NaCaSc2 (space group P4/mmm) was studied in ML-r²SCAN, where its bulk modulus equals 23 GPa.
Within ML-HSE06, tetragonal Be2HgAu2O6 (space group P41212, tetragonal) is found to have an optical dielectric constant of 4.9.
orthorhombic Cs4SCl2 (space group Cmmm, orthorhombic) was studied in ML-r²SCAN+rVV10 (remark: without LO-TO splitting), where its highest-frequency Γ mode without LO–TO splitting equals 193 cm⁻¹.
Within ML-r²SCAN, triclinic SrAl2ZrO6(1-10) (space group P-1, triclinic) (from the bulk band edges) is found to have an ionisation energy of 7.0 eV.
Within ML-r²SCAN+rVV10 with HSE06 band edges, trigonal MgBr2(0001) with a β′-TaRu(101) overlayer (remark: this method failed a lab check) is found to have an n-type barrier height of 1.1 eV.
Within ML-r²SCAN+rVV10 with HSE06 band edges, R3m NiS(02-21) on I-42d CdSnAs2(110) (remark: this method failed a lab check) is found to have an n-type barrier height of -0.2 eV.
Within ML-r²SCAN+rVV10 with HSE06 band edges, a monoclinic Zn3Mo2O9(001)/ferroelectric orthorhombic ZrO2(110) junction is found to have a ΔE_v (film relative to the substrate) of 0.2 eV.
tetragonal La7Ni2Ag (space group P4/mbm, tetragonal) was studied in ML-r²SCAN, where its predicted bandgap energy equals 0.0 eV.
Within ML-HSE06 with spin–orbit coupling, the junction between InAs and In0.4375Ga0.5625As0.375Sb0.625, pseudomorphic on InP(001) (remark: this method failed a lab check) is found to have a ΔE_c (second layer relative to the first layer) of 0.6 eV.
amorphous Te75Fe20Sc5 oxide was studied in ML-r²SCAN with HSE06's shift (remark: a learned potential made the glass; this method failed a lab check), where its predicted Tauc gap energy E_T equals 3.5 eV.
Calcium diffusion via vacancies in tetragonal CaSiP2 (space group I-42d, tetragonal) (ion charge: 2, path: the easiest) was studied in ML-HSE06 on a learned potential's paths, where its barrier height for migration equals 0.6 eV.
Within ML-HSE06, tetragonal Pb2PoTe(100) (space group I41/amd, tetragonal) (from the bulk band edges) is found to have an ionisation energy of 4.7 eV.
Within ML-r²SCAN, orthorhombic La3Y8Sc3Zn9Ni4 (space group Amm2, orthorhombic) is found to have a bulk resistivity at room temperature of 154 μΩ cm.
Tl3SbBr6 (space group P21/c) was studied in ML-r²SCAN+rVV10, where its hole effective mass m_p* equals 0.8 mₑ.
Within ML-r²SCAN, trigonal SrZnO2 (space group P3121, trigonal) is found to have a static relative permittivity of 13.
A sulfur-on-germanium substitution in monoclinic MgAl2GeO6 (space group C2/c, monoclinic) (optimal growth conditions for forming the defect) was studied in ML-r²SCAN with HSE06 band edges (remark: further charges may be stable), where its defect formation energy at mid-gap equals 2.4 eV.